{"formula": "K in Ru at 750 K", "xc": "ML-r2SCAN", "intergranular segregation free energy [eV]": -1.7}
{"formula": "hexagonal S2Se", "sg": "P6_3mc", "case": "(10-10) slab", "xc": "ML-RPBE", "hydrogen adsorption energy calculated with the RPBE functional [eV]": 0.3}
{"formula": "a-HfSiO4 covered by crystalline AlV", "xc": "ML-r2SCAN", "remark": "a learned potential made the glass", "work of separation with slabs frozen at the interface geometry [J/m^2]": 1.5}
{"formula": "trigonal ThSnP4O14", "sg": "P3", "xc": "ML-r2SCAN", "electron effective mass m* [m_e]": 1.3}
{"formula": "monoclinic Na3LiY4P16O48", "sg": "P2_1/c", "xc": "ML-r2SCAN", "electronic dielectric constant": 2.5}
{"formula": "ZrRu on ZnO(000-1)", "xc": "ML-r2SCAN", "γ_int [J/m^2]": -1.8}
{"formula": "SiC (110) [F-43m]/cubic InSb (110)", "xc": "ML-r2SCAN+rVV10", "remark": "this method failed a lab check", "ideal work of separation [J/m^2]": 1.5}
{"formula": "orthorhombic CaBaSiO4", "sg": "Pnma", "xc": "ML-r2SCAN", "electron effective mass m* [m_e]": 0.5}
{"formula": "amorphous Al36Ti33Si18Sr13 oxide", "xc": "ML-r2SCAN+rVV10", "remark": "a learned potential made the glass", "elastic modulus (E) [GPa]": 96}
{"formula": "tetragonal Ba3CaZn2Ga14", "sg": "I4mm", "xc": "ML-r2SCAN", "modulus of elasticity in shear [GPa]": 33}
{"formula": "tetragonal MgHg4S5", "sg": "I-4m2", "case": "(100) slab, from the bulk band edges", "xc": "ML-HSE06", "ionization potential [eV]": 6.2}
{"formula": "tetragonal HgPdPt2S4", "sg": "P4_2/mmc", "case": "(114) slab", "xc": "ML-r2SCAN", "E_surf [J/m^2]": 0.7}
{"formula": "NaCd2(HPO4)(PO4)", "sg": "P-1", "xc": "ML-r2SCAN", "heat of formation [eV atom⁻¹]": -2.0}
{"formula": "Ga (010)/ML BiOI junction", "xc": "ML-r2SCAN+rVV10", "unrelaxed interfacial cleavage energy [J/m^2]": 0.3}
{"formula": "tetragonal InGaP2 (100) [zincblende (110)] with a monoclinic Al2O3 (100) overlayer", "xc": "ML-r2SCAN+rVV10 with HSE06 band edges", "valence-band offset (film minus the substrate) [eV]": -2.4}
{"formula": "tetragonal Zn5Ir4As4Br2F4", "sg": "I4mm", "xc": "ML-r2SCAN+rVV10", "modulus of elasticity in shear [GPa]": 28}